Estimated by a model fitted to DFT

At the ML-r2SCAN level, Si-site As with an adjacent Si vacancy in charge state +1 in Si (diamond-cubic) shows a migration barrier of 1.03 eV. At the estimated HSE06 level, strontium replacing a tungsten atom beside bromine replacing a sulfur atom in bulk 2H-WS2 (remark: shallow levels aren't counted) shows a 0/-1 ionization level above the VBM of 0.33 eV. At the ML-predicted HSE06 level, the Mg_Zr-Se_O pair in monoclinic ZrO2 (remark: shallow levels aren't counted) shows a ε(+2/0) − E_V of 1.69 eV. According to surrogate HSE06, Al on the Ga sublattice immediately neighbouring a single Ga vacancy in zinc-blende GaAs (remark: shallow levels aren't counted) has an energy of the -2/-3 transition above the valence band top of 0.74 eV. At the ML-HSE06 level, one Fe atom in place of a host Ga atom and La occupying one Ga site on neighbouring sites in hexagonal GaN (remark: shallow levels aren't counted) shows a position of the +1/0 level above the VBM of 0.49 eV. At the surrogate HSE06 level, a single As atom replacing O immediately neighbouring one Cr atom in an interstitial position in tetragonal rutile SnO2 shows a fixed-charge binding energy (q = 0) of 1.14 eV. According to ML-estimated HSE06, the C vacancy in the first coordination shell of Ni at a site normally held by C in 4H-SiC has a binding energy (positive if they attract) (Ni_C(0) + v_C(+2) → Ni_C–v_C(+2)) of 1.79 eV. At the ML-predicted HSE06 level, interstitial B, q = -1 in In0.5Ga0.5As, with In and Ga in alternate (001) planes (the real alloy is mostly random) shows a migration barrier of 1.03 eV.